Estimated by a model fitted to DFT

zinc-blende gallium(III) antimonide, nearest-neighbor P_Ga–Lu_Ga pair by estimated hybrid DFT (HSE06) → Eb (positive means attraction) for Lu_Ga⁰ + P_Ga⁰ ⇌ (Lu_Ga-P_Ga)⁰ 0.26 eV
m-hafnium dioxide, nearest-neighbor Te_O–Lu_Hf pair by ML-hybrid DFT (HSE06) → Eb (positive means attraction) for Lu_Hf⁻ + Te_O⁶⁺ ⇌ (Lu_Hf-Te_O)⁵⁺ 1.78 eV
quartz (silicon(IV) oxide) (P3₂21, trigonal), nearest-neighbor Lu_Si–Ga_Si pair by ML-estimated hybrid DFT (HSE06) → Eb (positive means attraction) for Fermi level at the conduction band minimum -1.18 eV
zinc-blende ZnS (F4̄3m, cubic), nearest-neighbor Sn_Zn–Be_Zn pair by estimated hybrid DFT (HSE06) → Eb (positive means attraction) for Be_Zn⁰ + Sn_Zn²⁺ ⇌ (Be_Zn-Sn_Zn)²⁺ 0.22 eV
h-boron nitride (P6₃/mmc, hexagonal), nearest-neighbor N_B–In_B pair by estimated hybrid DFT (HSE06) → Eb (positive means attraction) for Fermi level at the conduction band minimum 1.51 eV
indium gallium zinc oxide (P2/m, monoclinic), nearest-neighbor O_Ga–Ga_Zn pair, an ordered alloy by surrogate hybrid DFT (HSE06) → Eb (positive means attraction) for Ga_Zn⁺ + O_Ga²⁺ ⇌ (Ga_Zn-O_Ga)³⁺ -0.64 eV
wurtzite aluminium nitride, nearest-neighbor V_N–Ag_Al pair by estimated hybrid DFT (HSE06) → Eb (positive means attraction) for neutral defects 5.87 eV
bixbyite In2O3 (Ia-3), Be on In's site next to C on In's site by estimated hybrid DFT (HSE06) → Eb (positive means attraction) for Be_In⁻ + C_In⁺ ⇌ (Be_In-C_In)⁰ 0.89 eV